Task: estimate the ML-r2SCAN with HSE06 band edges result for the TiIr–AlGaN2(0001) interface (remark: this method failed a lab check).
Answer: Schottky barrier height for electrons 1.54 eV

Task: estimate the ML-r2SCAN with HSE06 band edges result for the ScGa2–Si(001) interface, with Te segregation (remark: this method failed a lab check).
Answer: Schottky barrier height for electrons 0.17 eV